amorphous Ti69Ta26Si5 oxide was studied in ML-DFT-r2SCAN (remark: a learned potential made the glass), where its estimated Eg (with band tails) equals 2.9 eV.